Estimated by a model fitted to DFT

## ZrTe(10-10)/V3B4(112) junction
estimated r2SCAN+rVV10 results
W_sep: 1.09 J m⁻²

## ErAuSn(110)/cubic CdS(110) junction
estimated r2SCAN+rVV10 results
W_sep: 1.43 J m⁻²

## Pt5Se4(001)/CdSnP2(110) junction
estimated r2SCAN+rVV10 results
remark: this method failed a lab check: work of separation
W_sep: 0.92 J m⁻²

## Y(0001)/quartz-type SiO2(0001) interface
estimated r2SCAN+rVV10 results
remark: this method failed a lab check: a work of adhesion's change between two substrates
W_sep: 0.37 J m⁻²

## TbMg(111)/cubic PbTiO3(100) junction
estimated r2SCAN+rVV10 results
remark: this method failed a lab check: work of separation
W_sep: 2.95 J m⁻²

## CaIn2P2(0001)/Bi2Te3(0001) junction
estimated r2SCAN+rVV10 results
W_sep: 0.86 J m⁻²

## YIr2(111)/RuTe2(111) junction
estimated r2SCAN+rVV10 results
remark: this method failed a lab check: work of separation
W_sep: 2.9 J m⁻²

## Pnma HfSi(001) on P42/nmc ZrO2(001)
estimated r2SCAN+rVV10 results
remark: this method failed a lab check: work of separation
W_sep: 1.97 J m⁻²